Formula  Space group  System  Functional  Formation energy before relaxation [eV]
Ba2Pt3AuBi4  No. 115  neutral platinum vacancy (VPt), Pt-rich  ML-DFT-r2SCAN  0.70
Al6SnBi6O20  No. 164  neutral oxygen vacancy (VO), O-rich  ML-DFT-r2SCAN  4.78